Crystal; Symmetry; Method; Imaginary part of the interband dielectric function at 1.25 eV
Mg₂Pt₃Zn; Cmmm; ML-r²SCAN; 17.0
BaSc₂Cu₂Ge₂; R3̄m; ML-r²SCAN; 13.7
LaNi₄Au; P6̄m2; ML-r²SCAN; 36.8
SrCu₃SbIr₂₆Au; P4/nmm; ML-r²SCAN; 54.8
AuRh₅Se₈; F4̄3m; ML-r²SCAN; 16.4
Y₂Pd₄CuGa₃; P4̄m2; ML-r²SCAN; 25.0
Y₃Co₂Ga₄; C2/m; ML-r²SCAN; 29.8
Zr4MnCu3; P4/mmm; ML-r²SCAN; 24.8